Predictions of a model fitted to DFT for materials that may not exist

monoclinic ordered ScGa$_{0.5}$Al$_{0.5}$S$_{3}$ (space group C2/c, monoclinic) by ML-r²SCAN shifted to the HSE06 gap → estimated onset above band gap 0.37 eV
monoclinic CsRbZnBr$_{4}$ (space group P2$_{1}$/m, monoclinic) by ML-r²SCAN+rVV10 shifted to the HSE06 gap → estimated onset above band gap 0.11 eV
tetragonal CuMoNbO$_{6}$ (space group P4$_{2}$nm, tetragonal) by ML-r²SCAN+U shifted to the HSE06 gap → estimated onset above band gap 0.09 eV
SrTi2Sn2O7 (space group C2/c) by ML-r²SCAN+rVV10 shifted to the HSE06 gap → estimated onset above band gap 0.34 eV
orthorhombic RbSc$_{2}$Cl$_{7}$ (space group Cmmm, orthorhombic) by ML-r²SCAN shifted to the HSE06 gap+SOC → estimated onset above band gap 0.24 eV
NaLiFe2Ni2I16 (space group P-1) by ML-r²SCAN+U+rVV10 shifted to the HSE06 gap → estimated onset above band gap 0.10 eV
SrLaAgTeSe2 (space group Cmcm) by ML-r²SCAN+rVV10 shifted to the HSE06 gap → estimated onset above band gap 0.57 eV
orthorhombic Ca$_{3}$(AlH$_{4}$)$_{3}$(AlO$_{3}$) (space group Cmc2$_{1}$, orthorhombic) by ML-r²SCAN shifted to the HSE06 gap → estimated onset above band gap 0.45 eV